{"compound": "Ni2Te (01-13)", "space_group": "P-3m1", "method": "ML-r2SCAN+D4", "E_vac − EF [eV]": 4.41}
{"compound": "melt-quenched amorphous Si31.2La5.5O48.8N14.6", "method": "an ML model of a learned potential", "volumetric mass density [g/cc]": 3.14}